SnZnKBr5 (C2/c); ML-r²SCAN+U+rVV10; electron effective mass 0.78 m0
Al4In4SbAs7 (P1); ML-r2SCAN; electron effective mass 0.101 m0
Ti4HgCa3O12 (P21/m); ML-r2SCAN; electron effective mass 1.04 m0
Zn2SrCs2Se4 (C2/m); ML-r²SCAN+rVV10; electron effective mass 0.28 m0
SnPt2Hf2Ge (Pm); ML-r2SCAN; electron effective mass 0.76 m0
Sr2Ge2S5 (Immm); ML-r²SCAN+rVV10, without spin-orbit coupling; electron effective mass 0.53 m0
C15H9F5N2O (P-1); ML-r²SCAN+rVV10; electron effective mass 6.5 m0
Ti2Mg2SrO8 (R3m); ML-r²SCAN+U; electron effective mass 5.2 m0
KRb3Cs4H8 (R-3m); ML-r2SCAN; electron effective mass 0.50 m0
ScNaAg2Br6 (Fm-3m); ML-r²SCAN+rVV10; electron effective mass 3.5 m0
barium metaphosphate (P2/c); ML-r2SCAN; electron effective mass 0.52 m0
C32H28F2Te6S2 (P-1); ML-r²SCAN+rVV10; electron effective mass 2.25 m0
AlInMgS4 (I-4); ML-r2SCAN; electron effective mass 0.33 m0
Cu3Ga2Al9Li6As14 (Ibam); ML-r2SCAN; electron effective mass 0.41 m0
In2RbCsO4 (C2); ML-r2SCAN; electron effective mass 0.38 m0
ordered GeSe0.5S0.5 (R3m); ML-r²SCAN, over all directions; electron effective mass 0.37 m0